compound & space group & functional & density [g/cm3] \\
\hline
LiRh3Ti & Cmcm & ML-r2SCAN & 9.03 \\
Si2Se3Cl2 & C2/m & ML-optB86b-vdW & 2.89 \\
MnRh2Al3 & I4/mmm & ML-r2SCAN & 6.98 \\
SrMgF$_{5}$ & P4/mmm, no. 123 & ML-r2SCAN & 3.57 \\
YSbO$_{4}$ & Iba2, no. 45 & ML-PBE0 & 5.99 \\
sodium orthoantimonate & R3c, no. 161 & ML-r2SCAN & 4.03 \\
Al$_{2}$Ga$_{2}$Se$_{3}$S & R32, no. 155 & ML-optB86b-vdW & 3.93 \\
CaZnAsH & P4/nmm, no. 129 & ML-r2SCAN & 4.41 \\